ZnSnGeS$_4$ in Cccm by ML-HSE06 => electronic dielectric constant 7.04
VCu$_2$Rh$_2$O$_7$ in R3 by ML-HSE06 => electronic dielectric constant 11.9
BaRhSbO$_6$ in P312 by ML-r2SCAN and HSE06 => electronic dielectric constant 4.70
Ba$_3$La$_4$O$_9$ in R32 by ML-r²SCAN => electronic dielectric constant 4.01
NbSbO$_4$ in P$\bar{1}$ by ML-r2SCANh => electronic dielectric constant 5.22
Bi$_3$(TeO$_6$)(BO$_3$) in P6$_3$ by ML-r²SCAN => electronic dielectric constant 4.86
C$_{14}$H$_{26}$N$_4$O$_8$S in P1 by ML-HSE06 => electronic dielectric constant 2.48
Sr3Nb2O8 in R-3m by ML-r2SCANh => electronic dielectric constant 3.31
SrBa$_2$SnTe$_4$ in P2/m by ML-HSE06 => electronic dielectric constant 7.10
Be$_2$ZrO$_4$ in R$\bar{3}$ by ML-r²SCAN => electronic part of the relative permittivity at the r²SCAN level 3.44
Li3GdSc2Se5O17 in P1 by ML-HSE06 => electronic dielectric constant 3.06
Zr$_4$Sc$_4$Cu$_2$WS$_{14}$O$_6$ in P1 by ML-r²SCAN => electronic part of the relative permittivity at the r²SCAN level 9.1